Neural-network predictions for real and hypothetical materials

ML-r2SCAN predicts that the (130) surface of orthorhombic CaHfO3 (calcium hafnate) [Cmcm] has an E_vac − E_VBM of 4.7 eV.
ML-r²SCAN+rVV10 predicts that a (30-1)-oriented monoclinic CdZn4Te5 surface [P2_1] has an E_vac − E_VBM of 5.5 eV.
ML-r²SCAN+rVV10 gives a (11-20)-oriented rhombohedral Ca2Mg2TeS3 surface [R3m] an E_vac − E_VBM of 4.5 eV.
ML-r²SCAN+rVV10 gives a (11-20)-oriented trigonal Ba6O(BO3)3Br surface [P3m1] an E_vac − E_VBM of 3.6 eV.